Surrogate-model predictions

| Formula | Space group | Case | Method | Remark | Result |
|---|---|---|---|---|---|
| monoclinic hafnium dioxide | - | complex formed by Ta at the Hf position and interstitial Cu (Ta_{Hf}–Cu_{i}) | ML-predicted HSE06 | - | binding energy (isolated defects minus complex) for Ta_{Hf}• + Cu_{i}•• ⇌ (Ta_{Hf}-Cu_{i})••• -0.36 eV |
| 2H-tungsten disulphide | - | complex formed by Li at the W position and Ti at the W position (LiW–TiW) | ML-estimated HSE06 | - | binding energy (isolated defects minus complex) for neutral pair from neutral constituents 0.75 eV |
| cubic Y2O3 | Ia-3 | As on O's site next to interstitial H | ML-estimated HSE06 | shallow levels aren't counted | transition level (2+/4+) above Ev 1.5 eV |
| zinc-blende ZnSe | - | complex formed by Ca at the Zn position and a Se vacancy (CaZn–VSe) | estimated HSE06 | - | binding energy (isolated defects minus complex) for neutral pair from neutral constituents 0.56 eV |
| beta-gallia | C2/m | complex formed by Lu at the Ga position and Zn at the Ga position (LuGa–ZnGa) | surrogate HSE06 | - | binding energy (isolated defects minus complex) for Fermi level at the host's own trapped hole's level 0.08 eV |
| α-gallium(III) nitride | - | complex formed by Sb at the Ga position and interstitial Be (Sb_{Ga}–Be_{i}) | ML-estimated HSE06 | shallow levels aren't counted | transition level (2+/4+) above Ev 2.4 eV |
| theta-aluminium oxide | C2/m | complex formed by interstitial F and interstitial Li (F_{i}–Li_{i}) | ML-estimated HSE06 | shallow levels aren't counted | donor level (0/+) above Ev 0.84 eV |
| zinc-blende indium(III) phosphide | - | interstitial Cd (Cd_{i}) diffusion, q = +2 | ML-predicted r2SCAN | - | migration barrier 0.76 eV |
| rhombohedral LaAlO3 | R-3c | As on Al's site next to Na on Al's site | ML-estimated HSE06 | - | binding energy (isolated defects minus complex) for As_{Al}•• + Na_{Al}• ⇌ (As_{Al}-Na_{Al})••• 0.06 eV |
| zinc-blende GaAs | F-43m | Re on Ga's site next to Se on As's site | surrogate HSE06 | - | binding energy (isolated defects minus complex) for neutral pair from neutral constituents 0.75 eV |
| 2H-tungsten diselenide | - | complex formed by Ti at the W position and interstitial F (Ti_{W}–F_{i}) | ML-HSE06 | shallow levels aren't counted | triple acceptor level (3-/2-) above Ev 1.14 eV |
| w-aluminum nitride | - | complex formed by Zn at the Al position and interstitial O (Zn_{Al}–O_{i}) | ML-predicted HSE06 | shallow levels aren't counted | acceptor level (-/0) above Ev 1.35 eV |